Values estimated by a neural network (not first-principles results):

Crystal & Space group & Case & Theory & Remark & Energy of formation for net charge +2 with the electron chemical potential at the VBM [eV] \\
\hline
trigonal Mg$_2$OSe & P3m1 & oxygen self-interstitial, growth conditions giving the lowest defect formation energy & ML-r2SCAN+rVV10 with HSE06 band edges & further charges may be stable & 1.96 \\
monoclinic HgMg$_2$Se$_3$ & Cc & selenium self-interstitial, growth conditions giving the lowest defect formation energy & ML-r2SCAN+rVV10 with HSE06 band edges & further charges may be stable & 0.68 \\
tetragonal Zn$_2$HfTiO$_6$ & P4mm & titanium on the hafnium site, growth conditions giving the lowest defect formation energy & ML-r2SCAN with HSE06 band edges & further charges may be stable & -0.08 \\
monoclinic Ce$_2$ZrS$_6$ & C2/m & zirconium vacancy, growth conditions giving the lowest defect formation energy & ML-r2SCAN+rVV10 with HSE06 band edges & further charges may be stable & 1.72 \\
CaAlIn3O7 & F-43m & Al vacancy, in the growth that favours it most & ML-r2SCAN with HSE06 band edges & further charges may be stable & 3.54 \\
orthorhombic KCaPO$_4$ & Pna2$_1$ & carbon at the oxygen position, growth conditions giving the lowest defect formation energy & ML-r2SCAN with HSE06 band edges & further charges may be stable & -1.44 \\
gamma-tantalum oxide nitride & - & carbon at the nitrogen position, growth conditions giving the lowest defect formation energy & ML-r2SCAN with HSE06 band edges & further charges may be stable & 0.37 \\
tetragonal AsPO$_4$ & I4$_1$/a & phosphorus vacancy, growth conditions giving the lowest defect formation energy & ML-r2SCAN with HSE06 band edges & further charges may be stable & 3.55 \\
orthorhombic Pm$_2$LuTa$_3$O$_{12}$ & Pnma & oxygen vacancy, growth conditions giving the lowest defect formation energy & ML-r2SCAN with HSE06 band edges & further charges may be stable & -6.31 \\
monoclinic barium gallate & P2$_1$/c & oxygen vacancy, growth conditions giving the lowest defect formation energy & ML-r2SCAN with HSE06 band edges & further charges may be stable & -4.16 \\
monoclinic Ag$_2$CdSiSe$_2$S$_2$ & C2 & copper at the cadmium position, growth conditions giving the lowest defect formation energy & ML-r2SCAN with HSE06 band edges & further charges may be stable & 1.13 \\
orthorhombic dithallium tritelluride & Cmc2$_1$ & tellurium vacancy, growth conditions giving the lowest defect formation energy & ML-r2SCAN+rVV10 with HSE06 band edges & further charges may be stable & 0.41 \\
LiMgN & P21/c & interstitial Mg, in the growth that favours it most & ML-r2SCAN with HSE06 band edges & further charges may be stable & -1.10 \\
monoclinic discandium trisulfide & C2/m & oxygen at the sulfur position, growth conditions giving the lowest defect formation energy & ML-r2SCAN with HSE06 band edges & further charges may be stable & 1.69 \\
tetragonal CdGa$_2$SnP$_4$ & I$\bar{4}$ & phosphorus on the gallium site, growth conditions giving the lowest defect formation energy & ML-r2SCAN+rVV10 with HSE06 band edges & further charges may be stable & 0.03 \\
orthorhombic aluminium molybdate & - & selenium at the oxygen position, growth conditions giving the lowest defect formation energy & ML-r2SCAN with HSE06 band edges & further charges may be stable & -1.67 \\
AgRbGa2S4 & I-4 & S vacancy, in the growth that favours it most & ML-r2SCAN with HSE06 band edges & further charges may be stable & -0.23 \\
FeOsTe4 & P2/m & Os on Te's site, in the growth that favours it most & ML-r2SCAN+rVV10 with HSE06 band edges & further charges may be stable & 2.76 \\
tetragonal CdZnSe$_2$ & I$\bar{4}$2d & cadmium vacancy, growth conditions giving the lowest defect formation energy & ML-r2SCAN+rVV10 with HSE06 band edges & further charges may be stable & 1.65 \\
RaSnO3 & Pm-3m & interstitial O, in the growth that favours it most & ML-r2SCAN with HSE06 band edges & further charges may be stable & 2.59 \\
cubic InAl$_3$N$_4$ & P$\bar{4}$3m & nitrogen on the indium site, growth conditions giving the lowest defect formation energy & ML-r2SCAN with HSE06 band edges & further charges may be stable & 4.81 \\
orthorhombic yttrium molybdate & Pbcn & oxygen vacancy, growth conditions giving the lowest defect formation energy & ML-r2SCAN with HSE06 band edges & further charges may be stable & -4.45 \\
cubic SnGe$_2$TeS$_3$ & Fm$\bar{3}$m & tellurium on the tin site, growth conditions giving the lowest defect formation energy & ML-r2SCAN+rVV10 with HSE06 band edges & further charges may be stable & 0.87 \\
orthorhombic SrCaSe$_2$ & Pnma & lithium at the calcium position, growth conditions giving the lowest defect formation energy & ML-r2SCAN with HSE06 band edges & further charges may be stable & 0.88 \\